None of the values below was calculated or measured; each is a machine-learned estimate of what the named method would yield. Some random noise has been added.

If ML-estimated HSE06 is used for SiGe, ordered as zinc blende (the real alloy is random) with an extra O atom between lattice sites sitting right next to a single Ta interstitial (remark: all defects neutral), the resulting defect-defect binding energy is about 0.9 eV.
We report the ML-estimated HSE06 sequential binding energy (energy with which the preformed neutral cluster holds one further neutral interstitial) for one Al atom in an interstitial position trapped by a vacant site bordered by one Al in substitutional positions in Si as 4.5 eV.
For a system consisting of a single S atom replacing Ge and one S atom in place of a host Ge atom side by side in germanium, the ML-estimated HSE06 defect-pair binding energy (all species neutral, positive for attraction) is 1.68 eV.
In the case of a complex of one vacancy and one Ga and two S on adjoining lattice sites in silicon, the total neutral-cluster binding energy from ML-estimated HSE06 is 6.78 eV.
The ML-estimated HSE06 value of the association energy (energy released on pairing, with all species neutral) for a vacancy left by a missing Si atom immediately neighbouring Ta occupying one Si site in SiGe is 2.5 eV.
Q: What is the ML-estimated HSE06 total cluster binding energy for a vacant site bordered by three Ge and one In in substitutional positions in silicon (remark: all defects neutral)? A: 3.6 eV.
The total cluster binding energy for the vacancy-dopant cluster Sb2SeV in silicon (remark: all defects neutral), according to ML-estimated HSE06, is about 5.47 eV.
Turning to a complex of a substitutional Bi atom and Sr on the Si sublattice at nearest-neighbour separation in silicon (remark: all defects neutral), the ML-estimated HSE06 pair binding energy amounts to 1.73 eV.
For the pair binding energy for a defect pair in SiGe with Br at a site normally held by Si next to Be substituting for Ge (remark: all defects neutral), the ML-estimated HSE06 value is 2.8 eV.
The ML-estimated HSE06 result for the capture energy (drop in energy on adding one neutral interstitial to the neutral cluster) of a complex of one vacancy and one In on adjoining lattice sites in silicon with one F atom in an interstitial position attached is 2.50 eV.
ML-estimated HSE06 pair binding energy (neutral charge states, negative if unbound) for one Li atom in an interstitial position and a substitutional Na atom in adjacent positions in the silicon lattice: 1.8 eV.
Applied to the S interstitial attached to a vacancy with four Te on neighbouring lattice sites in Ge (remark: all defects neutral), ML-estimated HSE06 gives the binding energy of the added interstitial as about 0.48 eV.
